# Machine-learning estimates for materials that may not exist

compound & space group & system & method & remark & result \\
\hline
CaCu2Zn2 & #139 & paired Cu-on-Zn and Zn-on-Cu antisites, charge: 0 & ML-DFT (r2SCAN) & - & close anti-site pair energy 0.00 eV \\
Sc4Pd7Cu6 & #229 & - & ML-DFT (r2SCAN) & - & orientation-averaged linear expansion coefficient α(300 K) 13.2 ×10⁻⁶ K⁻¹ \\
amorphous Hf0.71Zr0.17Mg0.12O1.88 & - & - & ML-DFT (r2SCAN) & a learned potential made the glass & static dielectric constant ε_0 19.5 \\
LiRu7N & #36 & neutral vacant Ru site (VRu), Ru-rich conditions & ML-DFT (r2SCAN) & - & E_f 1.66 eV \\